1. Rh$_{12}$Pt$_2$Ge$_7$ (P-6, hexagonal): ML-r2SCAN plasma frequency 2.2 eV
2. CuGa$_2$AsSe$_2$ (I-4m2, tetragonal), arsenic-site nickel: ML-r2SCAN with HSE06 band edges (remark: further charges may be stable) (0/−) thermodynamic transition level above the valence band edge 0.4 eV